## Hf4ZnCd2InBiC3 (I-4, #82)
ML-r²SCAN+rVV10 results
formation energy: -0.51 eV/atom

## Sr12Y4Mg15Cu5 (P63/mmc, #194)
ML-r2SCAN meta-GGA results
formation energy: -0.05 eV/atom